Surrogate-model predictions

With surrogate r2SCAN+rVV10, we obtain for I4/mcm Ta2B(101) on Pm-3m VTc(100) a work of separation of 6.02 J/m².
Calculations on Li(110) bonded to brookite-type TiO2(001) with surrogate r2SCAN+rVV10 (remark: this method failed a lab check: a work of adhesion's change between two substrates) yield a work of separation of 2.14 J/m².
Calculations on a tetragonal Ta2B(001)/cubic ScPd3(100) junction with surrogate r2SCAN+rVV10 yield a work of separation of 4.85 J/m².
With surrogate r2SCAN+rVV10, we obtain for P4/mmm CuAu(101) on Ccce AuSn4(001) a work of separation of 1.6 J/m².
Calculations on an orthorhombic Cu2SnTe3(101)/cubic FeNi3(111) junction with surrogate r2SCAN+rVV10 yield a work of separation of 1.99 J/m².
With surrogate r2SCAN+rVV10, we obtain for Rh(001) on Ta2C(01−11) (anti-CdI2 structure) (remark: this method has passed no lab check, and failed one on pairs that react) a work of separation of 5.08 J/m².
Calculations on Be(0001) bonded to Sr2TiO4(001) with surrogate r2SCAN+rVV10 (remark: this method failed a lab check: a work of adhesion's change between two substrates) yield a work of separation of 1.12 J/m².
Calculations on a hexagonal Sr(10-11)/tetragonal ZnCN2(110) junction with surrogate r2SCAN+rVV10 (remark: this method failed a lab check: work of separation) yield a work of separation of 1.12 J/m².
With surrogate r2SCAN+rVV10, we obtain for C2/m TiO(201) on Pm-3m LaMg(110) a work of separation of 1.97 J/m².
With surrogate r2SCAN+rVV10, we obtain for a WC-type MoP(10-10)/cubic Co2MnSi(110) junction a work of separation of 3.19 J/m².
With surrogate r2SCAN+rVV10, we obtain for a tetragonal FePd(101)/trigonal BaMg2Sb2(10-11) junction (remark: this method failed a lab check: work of separation) a work of separation of 1.52 J/m².
Calculations on Pt(001) bonded to Si-terminated RuSi(111) with surrogate r2SCAN+rVV10 (remark: this method has passed no lab check, and failed one on pairs that react) yield a work of separation of 4.57 J/m².